Estimates, from a fitted model

# ML-estimated coefficient of thermal conductivity [W/m·K]; ML-estimated average volume per atom [Å³ per atom]; ML-estimated modulus of compression [GPa]; ML-estimated melting point [K]; ML-estimated Vickers hardness [GPa]
Li0.7Ag0.3InSe2 1.59 25.8 37.9 1100 1.60
Er2I9Rb3 0.469 43.8 12.3 940 0.59
Cd4Sn3Sr2 16.2 27.4 42.5 950 1.89
CsCo0.75Fe0.25Te2 0.88 35.2 19.4 1000 1.42
Ag2Ga7Y3 16.9 19.24 83 1200 4.19
NiSc2 3.41 18.94 83 1300 3.76
K8P4Sn 0.95 33.3 20.0 990 1.43
MgCd0.04Zn1.96Sb2 1.78 24.1 48.1 1000 1.50
Nb4SnTe4 1.27 25.7 56 1500 3.22
Sn3P4Ni 15.4 20.2 79 890 4.19
GdK3S3 1.64 29.8 28.9 1300 1.00
Mn3Ge2Te6 1.60 27.6 28.3 960 1.61
IrNbSb (F-43m, #216) 7.7 19.34 177 1900 5.6
Bi6Ti3O16 1.58 14.19 66 1300 4.10
B2SbAs 234 15.59 129 1600 15.6
YCuAs 2.83 18.85 88 1800 4.53
Li8PbS6 1.76 17.59 35.8 1100 1.73
Cl6F18LiSb3 1.09 18.30 10.8 330 1.13
chromium dinitride (CrN2) 56 7.92 332 1900 26.4
CrFe3Ge 6.5 12.01 162 1500 6.8
Cu8S6Sn (Pna21, #33) 0.97 16.83 75 1200 1.94
C0.95O0.05 86 8.73 107 1700 35.5
ordered Cd0.75Hg0.25Te 1.33 33.5 39.8 1200 0.62
Ga3P6SmZn3 2.97 19.74 76 1400 6.6